Formula & Space group & System & Theory & Remark & ΔE$_f$(q = -1) with the Fermi energy at the VBM [eV] \\
\hline
K$_3$InAs$_2$ & P$\bar{1}$, no. 2 & In on the As site (In$_{As}$), growth conditions giving the lowest defect formation energy & ML-r²SCAN+rVV10 with HSE06 band edges & further charges may be stable & 1.92 \\
Zr7TiO16 & P1 & Ti vacancy, in the growth that favours it most & ML-r²SCAN with HSE06 band edges & further charges may be stable & 7.53 \\
Cu$_2$V$_2$S$_7$ & P2$_1$/c, no. 14 & vanadium on the Cu site, growth conditions giving the lowest defect formation energy & ML-r²SCAN with HSE06 band edges & further charges may be stable & 2.29 \\
stannite-type Cu$_2$HgSnS$_4$ & - & Cu monovacancy (V$_{Cu}$), growth conditions giving the lowest defect formation energy & ML-r²SCAN with HSE06 band edges & further charges may be stable & 0.84 \\
Bi$_2$Se$_2$S & Pnma, no. 62 & F on the Se site (F$_{Se}$), growth conditions giving the lowest defect formation energy & ML-r²SCAN+rVV10 with HSE06 band edges & further charges may be stable & 2.54 \\
In2Ti2O7 & C2/m & Mg on In's site, in the growth that favours it most & ML-r²SCAN with HSE06 band edges & further charges may be stable & 3.11 \\
GaSe & C2/m & F on Se's site, in the growth that favours it most & ML-r²SCAN+rVV10 with HSE06 band edges & further charges may be stable & 2.62 \\
Ge2SiS4 & P21/c & S on Ge's site, in the growth that favours it most & ML-r²SCAN+rVV10 with HSE06 band edges & further charges may be stable & 3.36 \\
AgNiHgScS4 & I-4 & Ag on Hg's site, in the growth that favours it most & ML-r²SCAN with HSE06 band edges & further charges may be stable & 1.13 \\
InTe & R$\bar{3}$m, no. 166 & F on the Te site (F$_{Te}$), growth conditions giving the lowest defect formation energy & ML-r²SCAN+rVV10 with HSE06 band edges & further charges may be stable & 1.67 \\
Sr2CaTeO6 & Fm-3m & Ca on Sr's site, in the growth that favours it most & ML-r²SCAN with HSE06 band edges & further charges may be stable & 5.67 \\
ZnAlPSe & R3m & Hf on Al's site, in the growth that favours it most & ML-r²SCAN with HSE06 band edges & further charges may be stable & 5.44 \\
Na5AlO4 & Pbca & interstitial O, in the growth that favours it most & ML-r²SCAN with HSE06 band edges & further charges may be stable & 4.14 \\
LiBa$_2$ReN$_4$ & P2$_1$/m, no. 11 & C on the N site (C$_{N}$), growth conditions giving the lowest defect formation energy & ML-r²SCAN with HSE06 band edges & further charges may be stable & 3.18 \\
AlP & F$\bar{4}$3m, no. 216 & Ge on the P site (Ge$_{P}$), growth conditions giving the lowest defect formation energy & ML-r²SCAN with HSE06 band edges & further charges may be stable & 2.31 \\
HfS$_2$ & P6$_3$/mmc, no. 194 & Y on the Hf site (Y$_{Hf}$), growth conditions giving the lowest defect formation energy & ML-r²SCAN+rVV10 with HSE06 band edges & further charges may be stable & 1.94 \\